Values estimated by a neural network for real and hypothetical materials

ML-r2SCAN+rVV10 with HSE06 band edges gives orthorhombic P(010) on top of rhombohedral Sr3P2O8(01-12) a valence band step from Sr3P2O8 to P of 3.03 eV.

ML-DFT (r2SCAN) gives La2Rh2Ga [Immm] an estimated electronic band gap of 0.00 eV.

ML-hybrid DFT (HSE06) predicts that AuMgGa2As3BN8 [Pc] has an estimated electronic band gap of 0.44 eV.

ML-HSE06+SOC predicts that the interface of Si0.96875Sn0.03125 with Ge on a (001) Si0.875Ge0.125 substrate (remark: this method failed a lab check) has a valence band step from Ge to Si0.96875Sn0.03125 of -0.92 eV.